CaZrO3(100) (Pnma)/BaSnO3(110) (Pm-3m), fit 4
functional: ML-r2SCAN+rVV10 with HSE06 band edges
VBO (film − the substrate): -0.01 eV

LuN(100) (Fm-3m)/InGaZnO4(11-20) (R3m)
functional: ML-r2SCAN+rVV10 with HSE06 band edges
VBO (film − the substrate): 2.27 eV

CaZnF4(001) (I41/a)/SiO2(100) (P41212)
functional: ML-r2SCAN+rVV10 with HSE06 band edges
VBO (film − the substrate): -0.87 eV

P42/nmc ZrO2(001) on P-3m1 La2O3(0001)
functional: ML-r2SCAN+rVV10 with HSE06 band edges
VBO (film − the substrate): -1.00 eV

La2O3(0001) (P-3m1)/CaMg2N2(0001) (P-3m1)
functional: ML-r2SCAN+rVV10 with HSE06 band edges
VBO (film − the substrate): -2.59 eV

Pnma Ca3SiO(001) on I4/mmm Sr4As2O(001)
functional: ML-r2SCAN+rVV10 with HSE06 band edges
VBO (film − the substrate): 1.92 eV

CaCl2(110) (Pnnm)/TbNiSb(100) (F-43m)
functional: ML-r2SCAN+rVV10 with HSE06 band edges
remark: 4f levels left out
VBO (film − the substrate): -4.86 eV

Pr2O2S(0001) (P-3m1)/C(111) (Fd-3m)
functional: ML-r2SCAN+rVV10 with HSE06 band edges
remark: 4f levels left out
VBO (film − the substrate): -0.71 eV

TiO2(101) (I41/amd)/AlGaN2(100) (Pmc21) [wurtzite (11-20)]
functional: ML-r2SCAN+rVV10 with HSE06 band edges
VBO (film − the substrate): -1.59 eV

LaYO3(100) (Pnma)/SiO2(10-11) (P3221), fit 2
functional: ML-r2SCAN+rVV10 with HSE06 band edges
VBO (film − the substrate): 1.92 eV

NaBr(110) (Fm-3m)/CdZnTe2(112) (P-4m2) [zincblende (110)]
functional: ML-r2SCAN+rVV10 with HSE06 band edges
VBO (film − the substrate): -2.49 eV

K2PtCl4(001) (P4/mmm)/MoTe2(0001) (P63/mmc), fit 2
functional: ML-r2SCAN+rVV10 with HSE06 band edges
VBO (film − the substrate): -0.17 eV

RuSe2(100) (Pa-3)/ZnCr2O4(100) (Fd-3m)
functional: ML-r2SCAN+rVV10 with HSE06 band edges
VBO (film − the substrate): 0.94 eV

P4/nmm SnO(001) on Immm CsS(101)
functional: ML-r2SCAN+rVV10 with HSE06 band edges
VBO (film − the substrate): 0.24 eV

SrBiO3(011) (P21/c)/Ca3AsN(110) (Pnma)
functional: ML-r2SCAN+rVV10 with HSE06 band edges
VBO (film − the substrate): -1.01 eV

GeO2(10-11) (P3121)/Ga4GeO8(20-1) (C2/m)
functional: ML-r2SCAN+rVV10 with HSE06 band edges
VBO (film − the substrate): -0.51 eV

P21/c Ba2Bi2O5(100) on P-3m1 La2O2S(0001)
functional: ML-r2SCAN+rVV10 with HSE06 band edges
VBO (film − the substrate): 0.05 eV

ScPtSb(110) (F-43m)/RuAl2(101) (Fddd)
functional: ML-r2SCAN+rVV10 with HSE06 band edges
VBO (film − the substrate): -0.14 eV

BaF2(111) (Fm-3m)/ZnIn2Se4(100) (I-4)
functional: ML-r2SCAN+rVV10 with HSE06 band edges
VBO (film − the substrate): -2.59 eV

SnO2(110) (P42/mnm)/Ba2ZnN2(101) (I4/mmm), fit 2
functional: ML-r2SCAN+rVV10 with HSE06 band edges
VBO (film − the substrate): -3.07 eV

Pnma BaI2(101) on F-43m CdS(110)
functional: ML-r2SCAN+rVV10 with HSE06 band edges
VBO (film − the substrate): -0.21 eV

SrIn2P2(0001) (P63/mmc)/Pd3P2S8(0001) (P-3m1)
functional: ML-r2SCAN+rVV10 with HSE06 band edges
VBO (film − the substrate): 1.78 eV

In2O3(110) (Ia-3)/MoSe2(0001) (P63/mmc)
functional: ML-r2SCAN+rVV10 with HSE06 band edges
VBO (film − the substrate): -1.34 eV

P63mc ZnO(11-20) on P63/mmc ScAl3C3(10-14), fit 2
functional: ML-r2SCAN+rVV10 with HSE06 band edges
VBO (film − the substrate): -2.37 eV